Estimates, from a fitted model

Columns: ML-estimated band gap [eV]; ML-estimated Young's modulus [GPa]; ML-estimated enthalpy of formation [eV/atom]; ML-estimated bulk modulus K [gigapascals]
Tl1.95Rb0.05S, 1.16 19 -0.36 17.3
LuCdSe3, 1.75 54 -1.3 54
K2PtC4I1.8Br0.2N4, 3.18 19 -0.22 14.4
TlI0.9Br0.1, 2.58 23 -0.66 18.1
Rb0.03Na1.97In2SnS6, 2.63 29 -0.9 23.7
BaZnSeO, 3.33 78 -2.0 58
Os2C6WN6, 3.06 52 0.24 52
Hf0.99Y0.01O2, 5.85 270 -3.9 195